Ca3Th6Mn4Zn2Au9 in R3m by ML-DFT (r2SCAN) → Drude plasma energy ħΩ_p 2.1 eV
Sr5AlI5 in C2/m by ML-r2SCAN+rVV10 → Drude plasma energy ħΩ_p 0.6 eV
Te8Rh4Au3S in P4/mmm by ML-DFT (r2SCAN) → Drude plasma energy ħΩ_p 2.7 eV
V3Mo3Ir2 in R32 by ML-DFT (r2SCAN) → Drude plasma energy ħΩ_p 3.8 eV
TiCu2Cd in P4/nmm by ML-r2SCAN, from the Fermi surface → directionally averaged Drude plasma energy 4.4 eV
MnAl5 in Pmma by ML-DFT (r2SCAN) → Drude plasma energy ħΩ_p 3.6 eV
Ce5Rh3 in P63/mcm by ML-DFT (r2SCAN) → Drude plasma energy ħΩ_p 1.9 eV
Ba7Y3Mg8Sc7Al7 in Cm by ML-DFT (r2SCAN) → Drude plasma energy ħΩ_p 1.4 eV
La2ZnGe2 in C2/m by ML-DFT (r2SCAN) → Drude plasma energy ħΩ_p 1.6 eV
Zr5VFe4 in P4/mmm by ML-DFT (r2SCAN) → Drude plasma energy ħΩ_p 2.7 eV
Y3RuIn3Sn2 in P-62m by ML-DFT (r2SCAN) → Drude plasma energy ħΩ_p 2.1 eV
SrCaZn2Ni2 in P-3m1 by ML-DFT (r2SCAN) → Drude plasma energy ħΩ_p 4.4 eV